compound	symmetry	case	method	remark	result
Os4 Zr3	R-3	(0001) face	ML-r²SCAN	-	work function 3.68 eV
Ge2 Hg1 Mg3 P2	C222	germanium-site vacancy	ML-DD-RSH-CAM	further charges may be stable	transition level above valence band (+1/0) 0.46 eV
In0.125Ga0.875Sb/Cd0.4375Mg0.5625Se, coherently strained to (001)-oriented ZnS0.0625Te0.9375	-	-	ML-HSE06 + spin-orbit coupling	this method failed a lab check	electron barrier from the first layer into the second -0.14 eV
Mn2 Mo3 P1	P6_3/mmc	-	ML-r²SCAN	without LO-TO splitting	highest zone-center phonon frequency 382 cm⁻¹
Se2SO4F6	P212121	-	ML-r²SCAN	-	mean electron effective mass 7.2 electron masses
InGaAs2(001) contacted by Mg2Cu	-	-	ML-r2SCAN with HSE06 band edges	this method failed a lab check	electron barrier -0.27 eV
Bi1 O3 P1	Pnma	-	ML-r2SCAN+U and HSE06	-	static dielectric constant 22.5
Si0.68Y0.22Sc0.1O1.12N0.48 glass	-	-	ML-r²SCAN	a learned potential made the glass	predicted gap with tail states 3.49 eV
PbHf0.75Sn0.25O3/SrZr0.25Sn0.75O3 on KNb0.5Sb0.5O3(001)	-	-	an ML model of a dielectric-dependent hybrid + spin-orbit coupling	this method failed a lab check	electron barrier from the first layer into the second 1.07 eV
InAs0.4375P0.5625/In0.75Al0.25As, coherently strained to (001)-oriented InP	-	-	ML-HSE06 + spin-orbit coupling	this method failed a lab check	electron barrier from the first layer into the second 0.09 eV
O2 Zn1	C2/c	(11-2) face, from the bulk band edges	ML-HSE06	-	ionization potential 6.90 eV
Ba1 F6 Mg1 Ni1	P-31c	-	ML-HSE06	-	electronic permittivity 2.07
ZnHfMn3O9	P-1	(111) surface, from the bulk band edges	ML-HSE06	-	ionization potential 8.32 eV
GeO2-TiO2-SiO2 glass (molar ratio 47:29:24)	-	-	ML-r2SCAN+rVV10	a learned potential made the glass	density 3.28 g/cm³
Al1 Mn1 O5 Ti1	Cmm2	-	ML-r2SCAN+U	without LO-TO splitting	highest zone-center phonon frequency 817 cm⁻¹
Li8N2Se	Pbam	-	ML-r²SCAN	-	static dielectric constant 15.1